Estimates for ideal, clean interfaces

We ran ML-r2SCAN+rVV10 on MnTe(0001) (P6_3/mmc) covered by MgI2(0001) (P-3m1) and found that its interfacial work of separation is 0.18 J/m2.